Estimates, from a fitted model

For each compound: ML-estimated energy gap [eV]; ML-estimated polycrystalline Young's modulus [GPa]; ML-estimated volume per atom [Å³]; ML-estimated formation enthalpy per atom [eV/atom]; ML-estimated high-frequency permittivity
Zn0.96Ga0.04P0.1S0.9: 2.96 90 19.8 -0.96 5.5
CrH4C4O7: 3.29 32.7 11.5 -1.01 2.64
HZr1.21W0.79O6: 3.78 128 11.1 -2.61 4.37
Ba2FeO6Os: 0.97 178 13.2 -2.27 6.7
P0.8As0.2: 0.28 57 20 -0.04 11.1
SiTe2H4O10: 4.22 86 10.4 -1.45 2.98
La0.9Pr0.1OCl: 5.47 95 19.6 -3.56 3.94
Ga0.9In1.1Te3: 1.05 36.5 33 -0.48 9.0